Crystal  Symmetry  Method  Remark  Result
orthorhombic Zr3CoZn  Cmc21  ML-DFT-r2SCAN  -  spin polarisation of current 7 %
Mo2SnO7  P-1  ML-r2SCAN+rVV10  -  density 5.30 g/cm³
tetragonal LaMn2Si2  I4/mmm  ML-DFT-r2SCAN  -  mean phonon frequency 207 cm-1
Li3PSe4  Pmn21  ML-r2SCAN + spin-orbit coupling  -  conduction spin splitting 0.0 meV
triclinic C8H8HoNSe9  P-1  ML-r2SCAN+rVV10  4f levels left out  predicted least direct gap slope with log volume 0.93 eV
monoclinic ZrO2(110)/cubic Na3OCl(100) interface  -  ML-r2SCAN+rVV10  -  interface dipole 1.55 eV
orthorhombic TaRu6  Cmcm  ML-DFT-r2SCAN  -  density 13.4 g/cm³
monoclinic sodium stannate  C2/c  ML-r2SCAN + spin-orbit coupling  -  conduction spin splitting 0.0 meV
orthorhombic Pd8Be2Te  Immm  ML-DFT-r2SCAN  -  absorption of a small sphere in water (700 to 1350 nm) 5.06 μm²/μm³
tetragonal GeMo6Se4S9  P42/mcm  ML-DFT-HSE06  -  birefringence 0.827
tetragonal Sc2Nb3In3Fe8Ir8  I-4m2  ML-DFT-r2SCAN  -  magnetisation 0.684 T
trigonal NiSeS  P3m1  ML-r2SCAN+rVV10  -  cohesive energy 3.93 eV/atom
monoclinic C16H17BrO6  C2  ML-r2SCAN+rVV10  -  density 1.65 g/cm³
cubic SrPdTi  P213  ML-DFT-r2SCAN  -  reflectance (633 nm) 52.6 %
monoclinic Be5Nb2O2  C2/m  ML-DFT-r2SCAN  -  volume 9.64 Å³ per atom
orthorhombic Zr3PdPt2Au2  Cmme  ML-DFT-r2SCAN  -  interband ε2 (1.5 eV) 19.8